Predictions of a model fitted to DFT for materials that may not exist.

ZrMn4V3Fe16 (P2_13) by ML-r2SCAN meta-GGA -> bulk modulus 139 GPa
PuOBr (P4/nmm) by ML-r²SCAN+U -> hole mass 14.6 m_e
Sr3Al2S6 (R-3c) by ML-r2SCAN meta-GGA -> predicted band gap 3.62 eV
Rb2NiO2 (I4/mmm), (101)-oriented surface, from the bulk band edges by ML-HSE06 hybrid DFT -> ionization potential 4.24 eV
La4Ga6O15 (C2/c), (11-2)-oriented surface by ML-r2SCAN meta-GGA -> surface energy 1.08 J/m2
CoNi2ZnN (P4/mmm) by ML-r2SCAN meta-GGA -> plasma frequency 3.08 eV
Ni6CrO8 (P4/n) by ML-r²SCAN+U (remark: without LO-TO splitting) -> highest zone-center phonon 612 cm-1
Pt3Cu (Fmm2), (111) surface by ML-r2SCAN meta-GGA -> surface energy 1.72 J/m2
a-SiO2/a-HfO2 interface with Tb–Zr oxide interlayer (cation ratio 50:50) by ML-r2SCAN meta-GGA (remark: a learned potential made the glass; this method failed a lab check; the HfO2 is largely crystalline) -> threshold shift -0.247 V
Al25As6P9Se15 (Pmm2) by ML-r²SCAN+rVV10 -> mean lattice thermal conductivity with one isotope of each element at 300 K by the Boltzmann equation in r2SCAN 13.3 W/(m K)
AgTa0.25Nb0.75O3/CaHfO3 on AgTa0.25Nb0.75O3(001) by an ML model of a dielectric-dependent hybrid+SOC (remark: this method failed a lab check) -> electron barrier from the first layer into the second 3.23 eV
amorphous H37N23B32Si8 at 2.261 g/cm³ by ML-r²SCAN+rVV10 (remark: a learned potential made the glass) -> Young's modulus 194 GPa
Sr in Co at 700 K by ML-r2SCAN meta-GGA -> free energy of segregation to grain boundaries -1.99 eV
Ba4Al9Ga3Cu9Ag3 (P4/mmm) by ML-r2SCAN meta-GGA -> formation energy -0.24 eV/atom
PaNi4 (Immm) by ML-r2SCAN meta-GGA -> shear modulus 62 GPa
interface of La0.5Y0.5ScO3 with K0.5Ag0.5NbO3 on a (001) SrTiO3 substrate by an ML model of a dielectric-dependent hybrid+SOC (remark: this method failed a lab check) -> electron barrier from the first layer into the second -3.37 eV